## TiSi3 [P21/c], (100) surface
ML-DFT-r2SCAN results
work function Φ: 4.5 eV